A machine-learned model estimated all of the following values to approximate the stated functional; they are not calculations or measurements. Some random noise has been added.

In the surrogate HSE06 description of a pair of adjacent defects in HfZrO4 comprising interstitial Au and one F atom in an interstitial position, the pair binding strength (energy by which the neutral pair lies below its separate neutral constituents) is about 2.39 eV.
We report the surrogate HSE06 neutral-state binding energy for the F_i defect immediately neighbouring the Hf-on-Sn substitution in rutile SnO2 as 1.38 eV.
Density functional theory with surrogate HSE06 puts the defect binding energy (pair and separate parts all uncharged, positive means bound) for a single La atom replacing Al and Si at a site normally held by N on neighbouring sites in AlN at 1.7 eV.
The binding energy for the Hf interstitial directly beside Mo at an interstitial site in monoclinic ZrO2 (remark: all defects neutral), according to surrogate HSE06, is about -0.2 eV.
Estimated pair binding energy (energy of the isolated neutral defects minus that of the neutral pair) for substitutional Bi on the Sr site immediately neighbouring one Cu atom in an interstitial position in tetragonal SrTiO3 (surrogate HSE06): 1.0 eV.
At the surrogate HSE06 level, the defect-pair binding energy (all species neutral, positive for attraction) for the Cl_S substitutional defect next to substitutional C on the S site in monolayer MoS2 is 1.70 eV.
Note on one Be atom in place of a host La atom in the first coordination shell of a single Mn interstitial in La2O3: binding energy (separated minus paired, all defects neutral) with surrogate HSE06 is about 5.1 eV.
For the neutral complex binding energy of zinc-blende ZnTe containing Sb on the Te sublattice and As occupying one Te site as nearest neighbours, surrogate HSE06 yields 0.11 eV.
Our surrogate HSE06 estimate of the pair dissociation energy (energy needed to split the neutral pair into isolated neutral defects) for a single S atom replacing O and one S atom in place of a host O atom on neighbouring sites in Ga2O3 is -1.49 eV.
Going by surrogate HSE06, the pair binding energy (neutral charge states, negative if unbound) for the nearest-neighbour configuration of an extra Ti atom between lattice sites and the Br_O substitutional defect in anatase TiO2 should be -0.4 eV.
In the case of substitutional N on the O site adjacent to Ga on the Ti sublattice in TiO2 (I41/amd), the pair binding energy (neutral charge states, negative if unbound) from surrogate HSE06 is 0.2 eV.
This section concerns a vacant N site directly beside one Pt atom in an interstitial position in wurtzite GaN, whose binding energy (energy released when two neutral defects form a neutral pair) in surrogate HSE06 is 5.07 eV.
If surrogate HSE06 is used for the Pt adatom with an extra Cl atom on the monolayer as its nearest neighbour in monolayer MoTe2, the resulting neutral-state binding energy is about 2.7 eV.
In this work, the neutral-pair binding energy for HfZrO4 (Pc) containing Au substituting for Hf and substitutional Sc on the Hf site as nearest neighbours at the surrogate HSE06 level is 0.5 eV.
With exchange and correlation described by surrogate HSE06, the pair binding strength (energy by which the neutral pair lies below its separate neutral constituents) for interstitial Fe and the Se-on-O substitution side by side in θ-Al2O3 is -0.1 eV.
Result for a single Sc interstitial and substitutional Mg on the Ge site side by side in GeO2 (P42/mnm), surrogate HSE06 level, pair binding energy (neutral charge states, negative if unbound): 5.5 eV.
The surrogate HSE06 prediction for the binding energy (energy released when two neutral defects form a neutral pair) of the product of O at an interstitial site falling into a vacancy left by a missing O atom in bixbyite Sc2O3 is 8.2 eV.
The entry for the Pt_Sn substitutional defect with substitutional P on the O site as its nearest neighbour in rutile SnO2 records the surrogate HSE06 pair dissociation energy (energy needed to split the neutral pair into isolated neutral defects) as 1.8 eV.
